Estimated by a model fitted to DFT

ZrO2(110) [Pca21] covered by Nb3Al2C(110) [P4132]; estimated r2SCAN+rVV10 (remark: this method failed a lab check: work of separation); work of separation 2.39 J/m^2
ThTe(111) [Pm-3m] covered by VTc(111) [Pm-3m]; estimated r2SCAN+rVV10; work of separation 3.65 J/m^2
W(110) [Im-3m] covered by V3Si(100) [Pm-3n]; estimated r2SCAN+rVV10; work of separation 5.21 J/m^2
SrNb2O6(011) [P21/c] covered by Pd20Te7(01-12) [R-3]; estimated r2SCAN+rVV10 (remark: this method failed a lab check: work of separation); work of separation 0.78 J/m^2
interface between Pb(111) and ZnTiO3(0001) (ilmenite structure); estimated r2SCAN+rVV10 (remark: this method failed a lab check: a work of adhesion's change between two substrates); work of separation 0.66 J/m^2
interface between Sc(0001) and LiTaO3(10−10) (lithium niobate structure); estimated r2SCAN+rVV10 (remark: this method failed a lab check: a work of adhesion's change between two substrates); work of separation 2.29 J/m^2
BaWO4(001) [I41/a] covered by Ca2ZnN2(001) [I4/mmm]; estimated r2SCAN+rVV10; work of separation 0.6 J/m^2
Bi12SiO20(100) [I23] covered by Rb2TeCl6(100) [Fm-3m]; estimated r2SCAN+rVV10; work of separation 0.35 J/m^2
W(111) [Im-3m] covered by La2BiO2(101) [I4/mmm]; estimated r2SCAN+rVV10; work of separation 2.45 J/m^2
PtSb(10-10) [P63/mmc] covered by Li(100) [Im-3m]; estimated r2SCAN+rVV10; work of separation 2.19 J/m^2
P63/mmc Ti(0001) on R-3m Pt3Te4(0001); estimated r2SCAN+rVV10; work of separation 2.43 J/m^2
TiB(210) [Pnma] covered by NbIr(110) [P4/mmm]; estimated r2SCAN+rVV10; work of separation 4.95 J/m^2
Ca3SnO(100) [Pm-3m] covered by RhSi(100) [P213]; estimated r2SCAN+rVV10 (remark: this method failed a lab check: work of separation); work of separation 1.54 J/m^2
ZnSiAs2(110) [I-42d] covered by Pt3Si(10-1) [C2/m]; estimated r2SCAN+rVV10 (remark: this method failed a lab check: work of separation); work of separation 1.95 J/m^2
LiO(10-12) [P63/mmc] covered by Li2Te(110) [Fm-3m]; estimated r2SCAN+rVV10; work of separation 1.17 J/m^2
HgF2(110) [Fm-3m] covered by La2TiO5(100) [Pnma]; estimated r2SCAN+rVV10; work of separation 2.19 J/m^2